Estimated by a model fitted to DFT

[estimated HSE06] diamond cubic Si [Fd-3m], interstitial Cr next to interstitial Mn (remark: shallow levels aren't counted): transition level above valence band (+2/+1) = 0.37 eV
[estimated HSE06] 3C-silicon carbide [F4̄3m, no. 216], pair made of vanadium on the C site and Cl on the C site (remark: shallow levels aren't counted): transition level above valence band (+2/+1) = 1.58 eV
[surrogate HSE06] InGaZnO4 [P2/m], complex of tellurium substituting for oxygen and an extra, interstitial oxygen atom, an ordered alloy: binding energy of the pair in charge state +4 = 0.93 eV
[surrogate r2SCAN] zinc-blende ZnS, W on Zn moving with a neighbouring V_Zn, q = 0: kinetic barrier to long-range diffusion = 2.02 eV
[ML-estimated HSE06] C [Fd-3m], Pd on C moving with a neighbouring V_C, q = +2, diamond-cubic: activation energy for migration = 9.22 eV
[surrogate HSE06] beta-Si3N4 [P63/m], Al_Si-C_i complex: charge-neutral pair binding energy = 2.57 eV
[ML-predicted HSE06] wurtzite AlN, V_N-Be_i complex (remark: shallow levels aren't counted): ε(+1/0) above the valence band maximum = 3.98 eV
[ML-r2SCAN] ZrO2 [P42/nmc], interstitial Cl diffusion, tetragonal, charge +3: migration barrier = 1.8 eV
[surrogate HSE06] Hf0.5Zr0.5O2 in hafnia's polar orthorhombic form, with Hf and Zr in alternate (001) planes, complex of one Mn atom in place of a host Hf atom and one Mn atom in place of a host Hf atom at nearest-neighbour separation: binding energy of the complex formed via Mn_Hf(-2) + Mn_Hf(-2) → Mn_Hf–Mn_Hf(-4) = -0.38 eV
[ML-predicted HSE06] hexagonal La2O3 [P-3m1], complex of hafnium on the lanthanum site and tungsten substituting for lanthanum (remark: shallow levels aren't counted): +1/0 ionization level above the VBM = 4.36 eV
[ML-HSE06] rutile GeO2, Ga_O-Zn_Ge pair: binding energy of the +4 complex = 3.62 eV
[surrogate HSE06] BN [F-43m], extra, interstitial fluorine atom beside substitutional potassium on the boron sublattice: pair binding energy for a Fermi level at the conduction band's bottom = -0.16 eV
[estimated HSE06] polar orthorhombic HfO2, nearest-neighbour configuration of W substituting for Hf and a single Mg atom replacing Hf (remark: shallow levels aren't counted): transition level above valence band (+2/0) = 0.91 eV
[ML-predicted HSE06] α-quartz SiO2, P at a site normally held by O next to one Ge atom in place of a host Si atom: pair binding energy (Ge_Si(0) + P_O(0) → Ge_Si–P_O(0)) = 0.8 eV
[ML-predicted HSE06] wurtzite BeO, B substituting for Be adjacent to P at a site normally held by O (remark: shallow levels aren't counted): +2/+1 level, VBM-referenced = 2.31 eV
[estimated r2SCAN] zinc-blende InP, -3 state of Al on In moving with a neighbouring V_In: migration barrier = 2.28 eV